Surrogate-model predictions

{"formula": "cubic Y2O3", "sg": "Ia-3", "case": "nearest-neighbour pair of interstitial Mn and the F-on-O substitution", "xc": "surrogate HSE06", "binding energy (positive if they attract) (between neutral defects) [eV]": 0.59}